Surrogate-model predictions

1. tetragonal TmOI(001) with an anti-PbCl2-type Cs2S(100) overlayer: ML-predicted r²SCAN+rVV10 work of separation 0.25 J/m²
2. cubic LaPt2(111) with a fcc Rh(111) overlayer: ML-predicted r²SCAN+rVV10 work of separation 4.07 J/m²
3. Fm-3m TiN(100) on Pbcn W2C(101): ML-predicted r²SCAN+rVV10 work of separation 3.32 J/m²
4. rhombohedral TlSbTe2(0001) with a rhombohedral RbLaO2(10-14) overlayer: ML-predicted r²SCAN+rVV10 work of separation 0.34 J/m²
5. cubic CuBr(110) with a cubic YSe(100) overlayer: ML-predicted r²SCAN+rVV10 (remark: this method failed a lab check: work of separation) work of separation 0.46 J/m²
6. hexagonal Nb2GaC(0001) with a trigonal IrGe4(0001) overlayer: ML-predicted r²SCAN+rVV10 work of separation 4.23 J/m²
7. interface between Al(111) and sinoite-structured Si2N2O(110): ML-predicted r²SCAN+rVV10 (remark: this method failed its lab check) work of separation 1.68 J/m²
8. monoclinic Hf2Te(100) with an orthorhombic TiSi(210) overlayer: ML-predicted r²SCAN+rVV10 work of separation 1.91 J/m²
9. R-3m LaCuO2(11-20) on Pnma MgB4(001): ML-predicted r²SCAN+rVV10 work of separation 1.25 J/m²
10. tetragonal Y2BiO2(101) with a hexagonal WN(10-10) overlayer: ML-predicted r²SCAN+rVV10 work of separation 1.31 J/m²
11. cubic LaZn(110) with an orthorhombic BaAg2(121) overlayer: ML-predicted r²SCAN+rVV10 work of separation 1.32 J/m²
12. R-3m RbLaO2(10-14) on Fm-3m KF(100): ML-predicted r²SCAN+rVV10 work of separation 0.74 J/m²
13. stannite Cu2CdSnTe4(001) with a monoclinic TiO(20-1) overlayer: ML-predicted r²SCAN+rVV10 (remark: this method failed a lab check: work of separation) work of separation 1.77 J/m²
14. rock-salt KF(100) with a cubic LuRh2(110) overlayer: ML-predicted r²SCAN+rVV10 (remark: this method failed a lab check: work of separation) work of separation 0.8 J/m²
15. I4/mmm TiH2(112) on Fm-3m NaI(100): ML-predicted r²SCAN+rVV10 (remark: this method failed a lab check: work of separation) work of separation 0.51 J/m²
16. P63mc MoN(11-20) on P-3m1 BaMg2P2(0001): ML-predicted r²SCAN+rVV10 (remark: this method failed a lab check: work of separation) work of separation 2.1 J/m²
17. fcc Ag(111) with an orthorhombic CrB(010) overlayer: ML-predicted r²SCAN+rVV10 work of separation 2.64 J/m²
18. Pm-3m LaSn3(100) on Cmce P(010): ML-predicted r²SCAN+rVV10 (remark: this method failed a lab check: work of separation) work of separation 1 J/m²
19. interface between Sr(001) and rock salt-structured NbC(001): ML-predicted r²SCAN+rVV10 (remark: this method has passed no lab check, and failed one on pairs that react) work of separation 1.38 J/m²
20. monoclinic TaAs2(20-1) with a cubic V3Sb(100) overlayer: ML-predicted r²SCAN+rVV10 work of separation 3.05 J/m²
21. interface between Ce(001) and V-terminated A15-structured V3Si(111): ML-predicted r²SCAN+rVV10 (remark: this method has passed no lab check, and failed one on pairs that react) work of separation 3.21 J/m²
22. hexagonal Si3N4(10-10) with a hexagonal LaSeF(10-12) overlayer: ML-predicted r²SCAN+rVV10 work of separation 1.68 J/m²
23. hexagonal Ta2AlC(0001) with an orthorhombic W2C(111) overlayer: ML-predicted r²SCAN+rVV10 work of separation 4.91 J/m²
24. tetragonal CaO2(001) with a tetragonal WO3(001) overlayer: ML-predicted r²SCAN+rVV10 work of separation 0.35 J/m²